A fitted model's guesses for materials that may not exist

With ML-r2SCAN, we obtain for the La-Pd-Au compound LaPdAu (P2₁/c) an interband ε2 (0.75 eV) of 42.6.
Calculations on Th₅HgS (thorium mercury sulfide) (Pnnm) with ML-r2SCAN yield an interband ε2 (0.75 eV) of 76.
With ML-r2SCAN, we obtain for the Ni-Pd-Pt compound Ni₂Pd₉Pt (P4/mmm) an interband ε2 (0.75 eV) of 64.
Calculations on the Ca-Pd-Cu compound Ca₄Pd₂Cu (R3̄m) with ML-r2SCAN yield an interband ε2 (0.75 eV) of 47.8.
Calculations on Sc9Ta6In3Ru10 (P4/mmm) with ML-r2SCAN yield an interband ε2 (0.75 eV) of 32.8.
With ML-r2SCAN+rVV10, we obtain for Ag₂PbSe₃ (silver lead selenide) (P1) an interband ε2 (0.75 eV) of 11.1.
Calculations on Ir₃Cu₈Be₁₀Mg₃Hf₆ (P1̄) with ML-r2SCAN yield an interband ε2 (0.75 eV) of 56.
Calculations on Lu5Mg3 (P63/mcm) with ML-r2SCAN yield an interband ε2 (0.75 eV) of 47.3.
Calculations on CuZn3 (P3m1) with ML-r2SCAN yield an interband ε2 (0.75 eV) of 11.9.
Calculations on AgGaSnO2 (P-3) with ML-r2SCAN+rVV10 yield an interband ε2 (0.75 eV) of 7.9.
With ML-r2SCAN, we obtain for BiZrS2 (C2/c) an interband ε2 (0.75 eV) of 17.0.
Calculations on LiSc₅Te₁₆W₆ (Pca2₁) with ML-r2SCAN yield an interband ε2 (0.75 eV) of 3.67.
With ML-r2SCAN, we obtain for RhPd2Zn5 (I4/mmm) an interband ε2 (0.75 eV) of 43.3.
Calculations on the Y-Co-Ag compound Y₄CoAg₃ (Pmm2) with ML-r2SCAN yield an interband ε2 (0.75 eV) of 51.1.
Calculations on the Zn-Mo-Ru compound Zn₂MoRu (P4mm) with ML-r2SCAN yield an interband ε2 (0.75 eV) of 22.7.
Calculations on the Mg-Zr-Ni compound Mg₃ZrNi₄ (P4) with ML-r2SCAN yield an interband ε2 (0.75 eV) of 54.
With ML-r2SCAN, we obtain for the Zr-Cu-Zn compound ZrCuZn₂ (Fm3̄m) an interband ε2 (0.75 eV) of 4.05.
Calculations on the Sc-Pd-Ga compound Sc₂PdGa₂ (P4/mbm) with ML-r2SCAN yield an interband ε2 (0.75 eV) of 36.5.
Calculations on the Nb-Au-Ga compound NbAuGa₄ (P6/mmm) with ML-r2SCAN yield an interband ε2 (0.75 eV) of 29.4.
With ML-r2SCAN, we obtain for the Sc-Cu-Ga compound Sc₂Cu₂Ga (P4/mbm) an interband ε2 (0.75 eV) of 40.3.
With ML-r2SCAN, we obtain for the Ni-Rh-Pt compound Ni₂RhPt (P4/mmm) an interband ε2 (0.75 eV) of 69.
With ML-r2SCAN, we obtain for the Ba-Sr-Ca compound Ba₅SrCa₆ (Cmmm) an interband ε2 (0.75 eV) of 34.0.
With ML-r2SCAN, we obtain for CaTc₂Si₂ (calcium technetium silicide) (P4/nmm) an interband ε2 (0.75 eV) of 40.6.
Calculations on the Sn-Pt-Y compound SnPtY₆ (Pmm2) with ML-r2SCAN yield an interband ε2 (0.75 eV) of 37.8.